A fitted model's guesses for materials that may not exist

Q: What does ML-r²SCAN+rVV10 with HSE06 band edges give for the trigonal Er₂O₂Se (0001)/orthorhombic MoO₃ (100) interface (remark: 4f levels left out)?
A: The valence offset (film less substrate) is 3.0 eV.

Q: What does ML-r²SCAN+rVV10 with HSE06 band edges give for Fm-3m CaSe(100) on Pa-3 PtP2(100)?
A: The valence offset (film less substrate) is -0.5 eV.